Surrogate-model predictions

ML-predicted HSE06 predicts that a Mg atom occupying a Si site next to a Si vacancy in silicon (remark: shallow levels aren't counted) has a ε(0/-1) above the valence band maximum of 0.68 eV. estimated HSE06 predicts that the nearest-neighbour pair of one Mo atom in place of a host Al atom and an interstitial Fe atom in rhombohedral LaAlO3 (remark: shallow levels aren't counted) has a transition level above valence band (+1/0) of 4.01 eV. surrogate HSE06 predicts that Zn substituting for C directly beside Be at a site normally held by Si in 3C-SiC (remark: shallow levels aren't counted) has a ε(+2/+1) referenced to the valence band edge of 0.05 eV. estimated HSE06 predicts that the In_Ga-Cu_i complex in β-Ga2O3 (C2/m) (remark: shallow levels aren't counted) has a transition level for +1/-1 relative to the VBM of 4.05 eV. surrogate HSE06 gives the Li_Al-Co_i complex in wurtzite AlN (remark: shallow levels aren't counted) a ε(0/-1) referenced to the valence band edge of 2.73 eV. estimated HSE06 predicts that Be replacing a Ga atom paired with Te in place of one N atom in wurtzite GaN (remark: shallow levels aren't counted) has a transition level for +3/+2 relative to the VBM of 0.01 eV. estimated HSE06 gives a nearest-neighbor pair of substitutional Re on the Hf sublattice and Ca in place of one Hf atom in m-HfO2 (remark: shallow levels aren't counted) a -3/-4 charge-state transition energy above the VBM of 5.61 eV. ML-predicted HSE06 predicts that In on Al's site next to Li on Al's site in corundum (Al2O3) (remark: shallow levels aren't counted) has a +2/+1 ionization level above the VBM of 0.14 eV. estimated HSE06 predicts that the W_In-V_As pair in In0.5Ga0.5As, with In and Ga in alternate (001) planes (the real alloy is mostly random) (remark: shallow levels aren't counted) has a transition level for +2/+1 relative to the VBM of 0.45 eV. surrogate HSE06 gives the first-neighbour pair formed by Ag substituting for Zn and P occupying one Zn site in zinc-blende ZnS (F-43m) (remark: shallow levels aren't counted) an energy of the 0/-2 transition above the valence band top of 2.73 eV. surrogate HSE06 predicts that Zr at an Y site beside an Y_O substitution in cubic Y2O3 (remark: shallow levels aren't counted) has a transition level above valence band (-1/-2) of 5.33 eV. estimated HSE06 gives a nearest-neighbor pair of a F atom at an interstitial site and Y at a Ge site in quartz-type GeO2 (remark: shallow levels aren't counted) a position of the +2/+1 level above the VBM of 0.49 eV. ML-HSE06 predicts that the H_i-H_i pair in MgO (Fm-3m) (remark: shallow levels aren't counted) has a thermodynamic +2/0 level above the valence band of 3.77 eV. surrogate HSE06 predicts that the Ga_Mo-K_Mo complex in bulk 2H-MoS2 (remark: shallow levels aren't counted) has a transition level above valence band (-1/-2) of 0.62 eV. ML-estimated HSE06 gives a nearest-neighbor pair of a Zr atom occupying a Cu site and a Cu atom occupying an O site in cuprite Cu2O (remark: shallow levels aren't counted) a ε(+1/0) referenced to the valence band edge of 1.08 eV. surrogate HSE06 predicts that In on the Ga sublattice paired with the I_As substitutional defect at nearest-neighbour distance in zinc-blende GaAs (remark: shallow levels aren't counted) has a transition level above valence band (+2/0) of 1.21 eV. ML-predicted HSE06 predicts that a nearest-neighbor pair of Cl in place of one Te atom and Br substituting for Te in zinc-blende CdTe (F-43m) (remark: shallow levels aren't counted) has a +2/0 level relative to the VBM of 1.41 eV. ML-HSE06 gives Cd occupying one Zn site and Ge substituting for Zn side by side in ZnTe (F-43m) (remark: shallow levels aren't counted) a transition level above valence band (+2/0) of 0.85 eV. estimated HSE06 gives a complex of the P monovacancy and F at a site normally held by P at nearest-neighbour separation in zinc-blende InP (remark: shallow levels aren't counted) a location of ε(+2/+1) above the valence band edge of 0.49 eV. estimated HSE06 gives the nearest-neighbour pair of substitutional Ti on the Sc site and a single Zr atom replacing Sc in cubic Sc2O3 (Ia-3) (remark: shallow levels aren't counted) a (0/-1) level measured from the valence band maximum of 5.38 eV. surrogate HSE06 gives a complex of Al in place of one Hf atom and a vacant Hf site in hafnon, HfSiO4 (remark: shallow levels aren't counted) a ε(+1/0) referenced to the valence band edge of 0.86 eV. ML-HSE06 predicts that a complex of interstitial Cr and the Ga_B substitutional defect at nearest-neighbour separation in h-BN (P63/mmc) (remark: shallow levels aren't counted) has a +2/+1 ionization level above the VBM of 1.45 eV. ML-estimated HSE06 gives the Ta_Si-Ti_Si complex in β-Si3N4 (remark: shallow levels aren't counted) a 0/-1 charge-state transition energy above the VBM of 4.11 eV. surrogate HSE06 predicts that the nearest-neighbour configuration of a single Mg atom replacing W and Ta substituting for W in 2H-WSe2 (P63/mmc) (remark: shallow levels aren't counted) has a transition level above valence band (-2/-3) of 1.26 eV. estimated HSE06 predicts that a complex of substitutional Cd on the Sr sublattice and interstitial F in antiferrodistortive SrTiO3 (remark: shallow levels aren't counted) has a transition level above valence band (+2/+1) of 0.47 eV. ML-HSE06 predicts that a complex of a F_i interstitial and an O_i interstitial in α-quartz SiO2 (remark: shallow levels aren't counted) has a 0/-1 thermodynamic level (from VBM) of 3.04 eV. surrogate HSE06 gives a complex of Sc occupying one Hf site and one Ta atom in place of a host Zr atom at nearest-neighbour separation in Hf0.5Zr0.5O2 in hafnia's polar orthorhombic form, with Hf and Zr in alternate (001) planes (remark: shallow levels aren't counted) an energy of the 0/-1 transition above the valence band top of 4.88 eV. ML-estimated HSE06 predicts that a complex of substitutional Mg on the C sublattice and a Mn_i interstitial in diamond (remark: shallow levels aren't counted) has a ε(0/-1) referenced to the valence band edge of 3.64 eV. surrogate HSE06 gives Sn on the W sublattice immediately neighbouring one Si atom in place of a host W atom in 2H-WS2 (P63/mmc) (remark: shallow levels aren't counted) a transition level above valence band (0/-1) of 0.09 eV. surrogate HSE06 gives the Pt_Ge-F_i pair in zinc-blende SiGe (F-43m) (an ordered alloy) (remark: shallow levels aren't counted) a ε(-1/-2) − E_V of 1 eV. ML-HSE06 predicts that B on In's site next to Zn on In's site in bixbyite In2O3 (Ia-3) (remark: shallow levels aren't counted) has a thermodynamic charge transition level (+1/0) from the valence band of 0.74 eV. ML-HSE06 gives substitutional C on the O site and Hf at a site normally held by Zn side by side in zincite (ZnO) (remark: shallow levels aren't counted) a transition level above valence band (+2/+1) of 0.74 eV.